A fitted model's guesses for real and hypothetical materials (not first-principles results):

| Compound | Method | Remark | Formation energy [eV/atom] |
|---|---|---|---|
| Si0.6Al0.3La0.1O1.8 glass | ML-DFT-r2SCAN | a learned potential made the glass | -3.06 |